Surrogate-model predictions

formula; space group; case; method; remark; result
A-type lanthanum oxide; -; Sn_La-As_O pair; ML-DFT-HSE06; shallow levels aren't counted; transition level above valence band (0/-2) 3.95 eV
diamond cubic Si; Fd-3m; Se on Si's site next to interstitial vanadium (V, which isn't a vacancy); ML-predicted DFT-HSE06; -; binding energy (positive if they attract) (between neutral defects) 1.23 eV
beta-silicon carbide; -; pair made of a vanadium substitutional on Si and a P substitutional on Si; ML-DFT-HSE06; shallow levels aren't counted; transition level above valence band (+1/0) 1.46 eV
2H-molybdenum disulfide; P6₃/mmc; Zr_Mo-Lu_Mo pair; ML-predicted DFT-HSE06; -; binding energy (positive if they attract) (Lu_Mo(-1) + Zr_Mo(-2) → Lu_Mo–Zr_Mo(-3)) -0.89 eV
GaN (gallium nitride); -; Brᵢ diffusion, triply positive; ML-estimated DFT-HSE06; -; migration barrier 1.46 eV
monoclinic zirconia; -; Ge_Zr-As_Zr pair; ML-estimated DFT-HSE06; -; binding energy (positive if they attract) (As_Zr(+1) + Ge_Zr(+1) → As_Zr–Ge_Zr(+2)) 0.37 eV
α-quartz silica; -; Brᵢ diffusion, singly positive; surrogate DFT-r2SCAN; -; migration barrier 0.54 eV
GaP; F-43m; N migration by the vacancy mechanism, zinc-blende, on P's site, paired with a vacancy of P, charge +1; surrogate DFT-r2SCAN; -; migration barrier 2.75 eV
beta-silicon nitride; -; Sn_Si-Ge_Si pair; ML-DFT-HSE06; -; binding energy (positive if they attract) (Ge_Si(0) + Sn_Si(0) → Ge_Si–Sn_Si(0)) -0.09 eV
anatase titanium dioxide; -; interstitial vanadium diffusion, doubly positive; surrogate DFT-r2SCAN; -; migration barrier 1.19 eV
alpha-tin monoxide; P4/nmm; Hf_Sn-Al_Sn pair; estimated DFT-HSE06; shallow levels aren't counted; transition level above valence band (0/-1) 0.3 eV
InGaZnO₄ (IGZO); P2/m; Sn_In-Mg_Ga pair, alloy with ordered site occupancy; ML-predicted DFT-HSE06; -; binding energy (positive if they attract) (Mg_Ga(-1) + Sn_In(+1) → Mg_Ga–Sn_In(0)) 0.34 eV